compound, method, remark, shift in threshold voltage [V]
amorphous SiO2/HfO2 with an oxide layer of 75% C and 25% Li, ML-DFT (r2SCAN), a learned potential made the glass; this method failed a lab check; the HfO2 is largely crystalline, -0.94
"amorphous SiO₂/HfO₂ with a mixed-oxide dipole layer (50% Ac, 50% Nb)", ML-DFT (r2SCAN), a learned potential made the glass; this method failed a lab check; the HfO2 is largely crystalline, -0.39
"amorphous SiO₂/HfO₂ with a mixed-oxide dipole layer (75% Th, 25% Ga)", ML-DFT (r2SCAN), a learned potential made the glass; this method failed a lab check; the HfO2 is largely crystalline, -0.29
"amorphous SiO₂/HfO₂ with a mixed-oxide dipole layer (75% Lu, 25% Hg)", ML-DFT (r2SCAN), a learned potential made the glass; this method failed a lab check; the HfO2 is largely crystalline, -0.54
"amorphous SiO₂/HfO₂ with a mixed-oxide dipole layer (75% Ac, 25% P)", ML-DFT (r2SCAN), a learned potential made the glass; this method failed a lab check; the HfO2 is largely crystalline, -0.56
"amorphous SiO₂/HfO₂ with a mixed-oxide dipole layer (75% V, 25% Mo)", ML-DFT (r2SCAN), a learned potential made the glass; this method failed a lab check; the HfO2 is largely crystalline, -0.24
"amorphous SiO₂/HfO₂ with a mixed-oxide dipole layer (75% La, 25% V)", ML-DFT (r2SCAN), a learned potential made the glass; this method failed a lab check; the HfO2 is largely crystalline, -0.50
"amorphous SiO₂/HfO₂ with a mixed-oxide dipole layer (75% Po, 25% Nd)", ML-DFT (r2SCAN), a learned potential made the glass; this method failed a lab check; the HfO2 is largely crystalline, -0.80
"amorphous SiO₂/HfO₂ with a mixed-oxide dipole layer (50% In, 50% U, 3.6×10¹⁴ cations/cm²)", ML-DFT (r2SCAN), a learned potential made the glass; this method failed a lab check; the HfO2 is largely crystalline, -0.13
"amorphous SiO₂/HfO₂ with a mixed-oxide dipole layer (75% Cs, 25% P)", ML-DFT (r2SCAN), a learned potential made the glass; this method failed a lab check; the HfO2 is largely crystalline, -1.81
"amorphous SiO₂/HfO₂ with a mixed-oxide dipole layer (50% Tl, 50% Zr)", ML-DFT (r2SCAN), a learned potential made the glass; this method failed a lab check; the HfO2 is largely crystalline, -0.68
"amorphous SiO₂/HfO₂ with a mixed-oxide dipole layer (50% Sc, 50% Nb)", ML-DFT (r2SCAN), a learned potential made the glass; this method failed a lab check; the HfO2 is largely crystalline, -0.11